Bi2Te2S [P-3m1] by ML-DFT-r2SCAN -> hole mass 0.35 mₑ
Na4LiF5 [I4/m] by ML-r2SCAN+rVV10 -> hole mass 6.5 mₑ
AgS6O4(AsO4)4 [P-1] by ML-DFT-r2SCAN -> hole mass 6.2 mₑ
MgVO3Cl [Cmmm] by ML-r2SCAN+rVV10 -> hole mass 2.71 mₑ
BaAl2TeO6 [C2/c] by ML-DFT-r2SCAN -> hole mass 5.9 mₑ
C14H13N5OZn [P-1] by ML-DFT-r2SCAN -> hole mass 8.6 mₑ
LiPuBr4 [P2/m] by ML-r2SCAN+rVV10 -> hole mass 10.4 mₑ
AgAl5Se8 [C2] by ML-r2SCAN+rVV10 -> hole mass 1.35 mₑ
HgIn2Se2S2 [R-3m] by ML-r2SCAN+rVV10 -> hole mass 1.35 mₑ
Ba3SrSiSe6 [Cc] by ML-r2SCAN+rVV10 -> hole mass 2.26 mₑ
CuMg15Ni16O32 [I4/mmm] by ML-r2SCAN+U -> hole mass 4.4 mₑ
C5H5Te3N [R3] by ML-r2SCAN+rVV10 -> hole mass 1.39 mₑ
Na2HfSe2S [C2/m] by ML-DFT-r2SCAN -> hole mass 0.80 mₑ
CdHf(BO3)2 [R-3] by ML-DFT-r2SCAN -> hole mass 1.82 mₑ
VO(TaO4) [Fmm2] by ML-DFT-r2SCAN -> hole mass 2.37 mₑ
PbSb3OSe2S2F [C2/m] by ML-r2SCAN+rVV10 -> hole mass 0.85 mₑ
CrHfF6 [P-1] by ML-r2SCAN+U -> hole mass 11.1 mₑ
Ba3Er2O6 [I4/mmm] by ML-DFT-r2SCAN -> hole mass 1.69 mₑ
Rb2YNpS4 [P2/m] by ML-r2SCAN+rVV10 -> hole mass 1.16 mₑ
LaCeYTl3S6 [C2/m] by ML-r2SCAN+rVV10 -> hole mass 30.4 mₑ
Ca3TiN3 [Cmcm] by ML-DFT-r2SCAN -> hole mass 1.76 mₑ
Sn18H24CuN6O6 [P-1] by ML-r2SCAN+rVV10 -> hole mass 3.3 mₑ
Y2NiF8 [C2/m] by ML-r2SCAN+U -> hole mass 19.3 mₑ
NdAgZnP2 [P3m1] by ML-DFT-r2SCAN -> hole mass 0.309 mₑ